Learned estimates of DFT results (not first-principles results):

Mg$_2$BaSb$_2$ (space group No. 164), substitutional lithium impurity at the magnesium site (Li$_{\mathrm{Mg}}$) by ML-r2SCAN+rVV10 with HSE06 band edges (remark: further charges may be stable) -> ε(0/1-) − E$_v$ 0.0 eV